Crystal & Symmetry & Case & Method & Remark & Result \\
\hline
CS3N & C2/m & - & ML-DFT-HSE06 & - & ΔH$_{f}$ 0.26 eV per atom \\
LaBi$_{2}$F$_{9}$ & P$\bar{1}$, #2 & sulfur replacing fluorine & ML-r²SCAN with HSE06 band edges & further charges may be stable & acceptor ionization energy (0/−) 2.71 eV \\
1L WSSe (Se side down)/Sb(01$\bar{1}$2) interface & - & - & ML-r²SCAN+rVV10 with HSE06 band edges & this method failed a lab check & n-type Schottky barrier 0.94 eV \\
HfPd$_{2}$(001) surface & Cmcm, #63 & - & ML-DFT-r2SCAN & - & workfunction 4.32 eV \\
Y$_{4}$AlSi$_{4}$ & C2/m, #12 & - & ML-DFT-r2SCAN & - & ΔH$_{f}$ -0.81 eV per atom \\
InP/GaSb$_{0.25}$As$_{0.75}$ interface grown on GaSb(001) & - & - & ML-HSE06 + spin-orbit coupling & this method failed a lab check & conduction band offset E$_{c}$(GaAs$_{0.75}$Sb$_{0.25}$) − E$_{c}$(InP) -0.19 eV \\
1L Bi$_{2}$Te$_{3}$/Ca$_{2}$N interface & - & - & ML-r²SCAN+rVV10 with HSE06 band edges & this method failed a lab check & n-type Schottky barrier -0.77 eV \\
amorphous SiO$_{2}$/HfO$_{2}$ interface modified by an oxide layer of 75 at.% Mo and 25 at.% Nd on a cation basis & - & - & ML-DFT-r2SCAN & a learned potential made the glass; this method failed a lab check; the HfO2 is largely crystalline & threshold voltage shift -0.337 V \\
RhIrB$_{2}$ & P$\bar{6}$m2, #187 & Rh–Ir antisite pair, charge: 0 & ML-DFT-r2SCAN & - & formation energy of a close antisite pair -0.10 eV \\
Y$_{5}$Si$_{2}$B$_{9}$Te$_{12}$Mo$_{3}$ & Fm$\bar{3}$m, #225 & - & ML-DFT-r2SCAN & - & ΔH$_{f}$ -0.60 eV per atom \\
amorphous As17Ge18Si10Se55 & - & - & ML-r²SCAN with HSE06's shift & a learned potential made the glass; this method failed a lab check & estimated band gap energy by the Tauc method 1.54 eV \\
amorphous Se44La25B24Zr7 oxide & - & - & ML-r²SCAN+rVV10 & a learned potential made the glass & formation energy E$_{f}$ -2.27 eV per atom \\
K$_{3}$U$_{2}$ZrO$_{9}$(11$\bar{2}$0) surface & P3m1, #156 & - & ML-DFT-r2SCAN & - & IP 4.49 eV \\
Na$_{0.5}$K$_{0.5}$TaO$_{3}$/LaLu$_{0.75}$Sc$_{0.25}$O$_{3}$ interface grown on KTa$_{0.25}$Sb$_{0.75}$O$_{3}$(001) & - & - & an ML model of a dielectric-dependent hybrid + spin-orbit coupling & this method failed a lab check & conduction band offset E$_{c}$(LaSc$_{0.25}$Lu$_{0.75}$O$_{3}$) − E$_{c}$(K$_{0.5}$Na$_{0.5}$TaO$_{3}$) 3.08 eV \\
Sr$_{4}$Mn$_{3}$O$_{10}$ & Cmce, #64 & oxygen vacancy diffusion, ion charge: -2, path: the easiest & ML-r²SCAN+U on a learned potential's paths & - & migration barrier E$_{m}$ 0.53 eV \\
RbHoBr4 & C2/c & - & ML-r²SCAN+rVV10 & - & m$_{e}$* 2.08 m_0 \\
a-Ni$_{72}$Ta$_{24}$P$_{4}$ & - & - & ML-DFT-r2SCAN & a learned potential made the glass & ρ 11.78 g/cm^3 \\
Ga2TiO5 & Pnma & at 300 K & ML-DFT-r2SCAN & - & isotopically pure lattice thermal conductivity 5.2 W/m-K \\
amorphous Cu53Mg47 oxide & - & - & ML-DFT-HSE06 & a learned potential made the glass & estimated E$_{g}$ including tail states 3.82 eV \\
La$_{3}$Ir deposited on a-HfSiO$_{4}$ & - & - & ML-DFT-r2SCAN & a learned potential made the glass; this method failed a lab check & metal gate effective work function 3.70 eV \\
Mg$_{2}$Pd$_{5}$In & C2/m, #12 & - & ML-DFT-r2SCAN & - & shear modulus μ 43.9 GPa \\
PdGe(10$\bar{2}$) surface & P2$_{1}$/c, #14 & - & ML-DFT-r2SCAN & - & workfunction 4.68 eV \\
cubic Li$_{2}$S(110) on a tetragonal WO$_{3}$(001) substrate & - & - & ML-r²SCAN+rVV10 with HSE06 band edges & - & valence band offset E$_{v}$(Li$_{2}$S) − E$_{v}$(WO$_{3}$) 1.72 eV \\
cubic Fe(100)/bcc W(110) interface & - & - & ML-r²SCAN+rVV10 & this method failed a lab check & work per unit area to separate the interface into two free surfaces 4.89 J/m^2 \\